Machine-learning estimates, not calculations

compound  functional  remark  W_sep [J m-2]
Y(0001) on top of MgO(110)  ML-predicted r²SCAN+rVV10  this method failed a lab check: a work of adhesion's change between two substrates  2.32
Pt(111)/YPd3(110)  ML-predicted r²SCAN+rVV10  -  3.45
P63/mmc V2AlC(0001) on P63mc CdSe(0001)A  ML-predicted r²SCAN+rVV10  this method failed a lab check: work of separation  2.54
P63/mmc Mo2GaC(0001) on Fm-3m K2O(111)  ML-predicted r²SCAN+rVV10  this method failed a lab check: work of separation  0.59
Pd(001) on top of Ti-terminated Ti2AlN(0001)  ML-predicted r²SCAN+rVV10  this method has passed no lab check, and failed one on pairs that react  5.7
P63/mmc ScTe(10-10) on P4/mbm YB4(100)  ML-predicted r²SCAN+rVV10  -  1.06
Pm(0001)/ScSi(001)  ML-predicted r²SCAN+rVV10  -  2.21
Pt(001) on top of YSi(111)  ML-predicted r²SCAN+rVV10  this method has passed no lab check, and failed one on pairs that react  4.39